ML-r2SCAN predicts that Ca<sub>2</sub>Zn<sub>12</sub>Ga<sub>6</sub>SiAg<sub>2</sub>Pd (P4mm, No. 99) has a Poisson coefficient of 0.330.